Machine-learning estimates, not calculations

crystal  symmetry  system  method  binding energy (positive if they attract) (Fermi level at the conduction band's bottom) [eV]
wurtzite zinc oxide  P6$_{3}$mc  indium replacing zinc paired with beryllium in an interstitial position  ML-HSE06 hybrid DFT  -0.57